# Machine-learning estimates for possibly hypothetical materials (not simulated directly)

Formula, Symmetry, Functional, Result
rhombohedral Cd₂Ca₂SrS₅, No. 160, ML-r²SCAN, high-frequency dielectric constant ε∞ (r2SCAN) 4.93
orthorhombic Na₂C₂O₅, No. 60, ML-r²SCAN, ε∞ 2.15
triclinic SiB₂IrO₇, No. 2, ML-r²SCAN, ε∞ 5.34
orthorhombic HfSr₂Se₄, No. 61, ML-r²SCAN and r²SCAN+rVV10, ε∞ 6.49
orthorhombic TaLaS₄, No. 57, ML-r²SCAN, high-frequency dielectric constant ε∞ (r2SCAN) 9.1
Tl3BrSO3, R3c, ML-HSE, ε∞ 4.61
triclinic RuS₄P₄, No. 1, ML-HSE, ε∞ 8.6
cubic ZnLa₂S₄, No. 227, ML-r²SCAN, high-frequency dielectric constant ε∞ (r2SCAN) 5.85
orthorhombic Sr₂GeS₄, No. 40, ML-r²SCAN and r²SCAN+rVV10, ε∞ 4.64
LaYB2MoO9, I4/mmm, ML-HSE, ε∞ 3.62
BaIn2Si3O10, P21/m, ML-r²SCAN, high-frequency dielectric constant ε∞ (r2SCAN) 3.13
VCu2Cl3O3, Pnma, ML-r²SCAN, high-frequency dielectric constant ε∞ (r2SCAN) 4.52
monoclinic Pt₄Hg₃SrS₁₂, No. 11, ML-r²SCAN, high-frequency dielectric constant ε∞ (r2SCAN) 10.2
monoclinic CoCr₂P₂O₈, No. 6, ML-HSE, ε∞ 3.17
triclinic BiLi₂SbSe₄, No. 2, ML-r²SCAN and r²SCAN+rVV10, ε∞ 10.6
triclinic H₁₈C₁₅S₅N₆, No. 2, ML-r²SCAN, high-frequency dielectric constant ε∞ (r2SCAN) 3.38
orthorhombic VTaSr₂O₇, No. 70, ML-r²SCAN, high-frequency dielectric constant ε∞ (r2SCAN) 3.87
monoclinic Bi₆Fe₂Ti₁₃Hf₃O₃₇, No. 5, ML-HSE, ε∞ 5.40
As2TeSe2, R-3m, "ML-HSE06, on the structure from r²SCAN+rVV10", high-frequency dielectric constant (HSE06) 30.8
triclinic AuAlF₆, No. 2, ML-r²SCAN, ε∞ 2.56
monoclinic Fe₃Na₅F₁₄, No. 14, ML-r²SCAN+U and HSE06, ε∞ 2.11
Ba6RhN2I3, C2/m, ML-HSE, ε∞ 6.26
trigonal KScMo₂O₈ (potassium scandium molybdate), No. 164, ML-HSE, ε∞ 2.93
rhombohedral W₂Zn₂NiBa₃O₁₂, No. 148, ML-HSE, ε∞ 4.38